Estimates, from a fitted model

# ML-estimated static permittivity; ML-estimated bandgap [electron volts]; ML-estimated energy of formation [eV per atom]; ML-estimated Youngs modulus [GPa]; ML-estimated thermal conductivity λ [W/(m K)]
SrGeN2 is 14.9, 3.36, -0.79, 129, 6.8
Ca2O3 is 10.0, 4.77, -2.68, 142, 6.2
Sr2.94Ba0.06AlRhO6 [R-3c] is 11.0, 2.74, -2.78, 180, 2.08
Ga2LuO4 is 11.8, 4.55, -2.84, 218, 7.8
Cs2BeC4O8 is 5.3, 4.66, -1.79, 38.1, 1.70
SrNaPO4 is 10.1, 7.35, -3.00, 94, 2.03
CsSb4N7 [Pnma] is 19.1, 2.07, 0.25, 72, 4.51
Fe2GeO7Sr2 is 13.6, 2.45, -2.37, 111, 3.01
FeTi2YO7 [P21/m] is 34.0, 2.03, -3.10, 212, 2.63
NaCo0.03Ni0.97F3 is 7.1, 4.84, -2.56, 90, 3.27
Cu2CoGe2O7 is 9.7, 2.69, -1.48, 134, 4.48
ZnIBr is 6.0, 4.52, -0.93, 19.5, 1.05
Ca4La3GdO10 is 23.6, 5.46, -3.55, 147, 1.41
CuRhSiO5H is 7.7, 2.64, -1.67, 133, 4.56
NiTi2BaO6 is 36.0, 2.43, -2.94, 184, 1.99
CeS2O8 is 7.9, 3.44, -2.11, 50, 2.67
Ba2NO11RbS2 is 6.9, 4.87, -2.04, 41.8, 1.15
Ga2YO4 is 11.8, 4.61, -2.86, 217, 8.4
MgZrSb2O8 is 14.6, 4.15, -2.43, 246, 11.9
MnBa2Ge2O7 is 9.6, 3.64, -2.53, 82, 2.05
Sr0.3Ba0.7Br2 is 8.9, 6.14, -2.56, 30.6, 0.64
AgLaTeS is 17.2, 1.77, -1.44, 61, 0.97
AgSbC is 11.1, 1.62, 0.68, 65, 6.2
In2ZnHo2Te7 is 15.2, 1.03, -0.92, 43.0, 0.79
SiIrO4 is 10.3, 1.65, -1.88, 265, 17.1
Cu2Tb2CoO6 is 14.0, 1.84, -2.32, 148, 2.58
Bi4Ba2F27 is 6.6, 4.18, -2.19, 33.2, 1.04
Be0.4Mg0.6O is 9.2, 8.22, -3.11, 290, 19.9
Nb2TiCaO8 is 32.8, 3.57, -3.13, 157, 1.81
SrBr2O6 is 6.9, 5.31, -0.82, 41.7, 1.63
CaNdFe2O5.738N0.302 is 25.1, 1.98, -2.53, 171, 3.13
Ca4GdBi3O10 is 18.9, 3.39, -2.51, 94, 1.26